Learned estimates of DFT results for known or invented materials:

ML-r²SCAN run on Ni2FeMo3N [No. 227] finished: L* (CIELAB colour) = 82.0
ML-r²SCAN+rVV10 and r²SCAN run on AgBeAs [No. 187] finished: elastic modulus c33 = 148 GPa
ML-r²SCAN run on BaFe4P12 [Im-3] finished: L* (CIELAB colour) = 72.2
ML-r²SCAN run on MgSc4Si8 [I4/mmm] finished: resistivity–mean free path product along the worst axis = 27.3 ×10⁻¹⁶ Ω m²